{"formula": "AgCrS2 (silver chromium disulfide)", "sg": "Pna2_1", "xc": "ML-r²SCAN+rVV10", "r2SCAN-BTE orientationally averaged lattice thermal conductivity at 300 K in the isotopically pure limit [W m⁻¹ K⁻¹]": 0.83}
{"formula": "Zn3BeTe4", "sg": "P-43m", "xc": "ML-HSE", "high-frequency dielectric constant": 7.19}
{"formula": "Cs2Ge2Ti2O7", "sg": "P-3m1", "xc": "ML-r²SCAN", "m_e* [mₑ]": 1.64}
{"formula": "TlHgAlF6(101) slab", "sg": "Imma", "case": "from the bulk band edges", "xc": "ML-r²SCAN", "ionisation energy [eV]": 7.53}
{"formula": "Al4Ag4SeS6O", "sg": "P-1", "xc": "ML-r²SCAN", "high-frequency dielectric constant": 5.14}
{"formula": "junction between β-(AlxGa1−x)2O3 (x = 0.625) and β-(AlxGa1−x)2O3 (x = 0.75) on a (010) β-Ga2O3 substrate", "xc": "an ML model of a dielectric-dependent hybrid+SOC", "remark": "this method failed a lab check", "valence band offset ΔE_v (positive if lower in β-Al1.5Ga0.5O3) [eV]": 0.07}
{"formula": "Gd3ScO6", "sg": "P-421m", "case": "(110) surface, from the bulk band edges", "xc": "ML-HSE", "ionisation energy [eV]": 5.85}
{"formula": "ThGeC6", "sg": "P6_3mc", "xc": "ML-r²SCAN+rVV10", "shear modulus [GPa]": 14.1}
{"formula": "BP (110) (F-43m) on La2O2S (0001) (P-3m1)", "xc": "ML-r²SCAN+rVV10 with HSE06 band edges", "valence band offset ΔE_v (positive if lower in La2O2S) [eV]": 1.52}
{"formula": "Na8SiS6", "sg": "Pna2_1", "xc": "ML-r²SCAN", "hole eff. mass [mₑ]": 5.8}
{"formula": "CrV2Te4", "sg": "C2/m", "xc": "ML-r²SCAN+rVV10, from the Fermi surface", "mean plasma frequency [eV]": 1.26}
{"formula": "amorphous aluminum silicon tantalum oxide (Si/(Al+Si+Ta) = 0.44, Ta/(Al+Si+Ta) = 0.1)", "xc": "an ML model of a learned potential", "density (d) [g/cm^3]": 3.03}
{"formula": "Li2Sn(OH)6 (lithium hexahydroxostannate)", "sg": "P2_1/c", "xc": "ML-HSE", "predicted energy band gap [eV]": 5.96}
{"formula": "R-3m SrZrN2(10-14) on P-3m1 Mg3Sb2(10-11)", "xc": "ML-r²SCAN+rVV10 with HSE06 band edges", "valence band offset ΔE_v (positive if lower in Mg3Sb2) [eV]": -1.15}
{"formula": "IrAs3 (110) (Im-3)/SnSe (100) (Pnma)", "xc": "ML-r²SCAN+rVV10", "remark": "this method failed a lab check", "work of separation per unit area [J/m²]": 0.96}
{"formula": "LaOAt", "sg": "P4/nmm", "xc": "ML-r²SCAN+rVV10", "m_e* [mₑ]": 2.16}
{"formula": "CrMn2Pt", "sg": "Fm-3m", "xc": "ML-r²SCAN", "heat of formation [eV/atom]": -0.43}
{"formula": "amorphous In32As19Ga11Ge38", "xc": "ML-r²SCAN with HSE06's shift", "remark": "a learned potential made the glass; this method failed a lab check", "predicted Tauc band gap [eV]": 0.45}
{"formula": "ordered Zn0.25Cd0.75I2", "sg": "P6_3mc", "xc": "ML-HSE06+D3", "predicted energy band gap [eV]": 3.07}
{"formula": "SrLaSbRuO10", "sg": "Cc", "xc": "ML-r²SCAN", "m_e* [mₑ]": 12.5}
{"formula": "Eu3Ga5", "sg": "Cmcm", "xc": "ML-r²SCAN", "shear modulus [GPa]": 35.2}
{"formula": "Cu (100) (Fm-3m)/HfS2 (0001) (P-3m1) stack", "xc": "ML-r²SCAN+rVV10 with HSE06 band edges", "remark": "this method failed a lab check", "n-type SBH [eV]": 0.23}
{"formula": "Y10AuP5O4(111) slab", "sg": "P4/mmm", "xc": "ML-r²SCAN", "surface energy σ [J/m²]": 0.98}
{"formula": "SrV2H6", "sg": "P1", "xc": "ML-r²SCAN", "shear modulus [GPa]": 41.5}